glassy ZnGeTeSe (atomic ratio Zn:Ge:Te:Se = 20:7:25:48) by ML-r2SCAN+rVV10 (remark: a learned potential made the glass) => tensile modulus 23 GPa
Nb₃Sn/InGaP₂(001) Schottky junction by ML-r2SCAN with HSE06 band edges (remark: this method failed a lab check) => n-type Schottky barrier 0.8 eV
AlGaAs (Al content 75%)/In₀.₅₆₂₅Al₀.₄₃₇₅As₀.₆₈₇₅P₀.₃₁₂₅ heterojunction grown on Si₀.₂₅Ge₀.₇₅(110) by ML-HSE06 with spin–orbit coupling (remark: this method failed a lab check) => valence band discontinuity ΔEv (positive if higher in Al₀.₇₅Ga₀.₂₅As) -0.2 eV
NaTlCuBr₃(001) (space group P2₁/m, No. 11) by ML-r2SCAN+rVV10 => IP 4.8 eV
Bi₂Mg₃O₆ (space group C2/m, No. 12) by ML-r²SCAN => electronic contribution to the dielectric constant from r2SCAN 4.3
NbO-type tungsten mononitride by ML-r²SCAN => B0 364 GPa
monolayer h-BN on In(001) by ML-r2SCAN+rVV10 with HSE06 band edges (remark: this method failed a lab check) => n-type Schottky barrier 2.6 eV
CaP₅ (space group Pna2₁, No. 33) by ML-r²SCAN => ε(0) 15
LaPt₅/InAlAs₂(001) Schottky junction by ML-r²SCAN => γ_int 0.3 J m⁻²
Ti₂W₂Pt₂C₃ (space group Pmmm, No. 47) by ML-r²SCAN => estimated energy gap 0.0 eV
crystalline Mo₃NbC₄ electrode on a-SiO₂ by ML-r²SCAN (remark: a learned potential made the glass; this method failed a lab check) => effective work function (EWF) 4.2 eV
amorphous Al37Sr31As22Mg10 oxide by an ML model of a learned potential => mass per unit volume 3.7 g/cm^3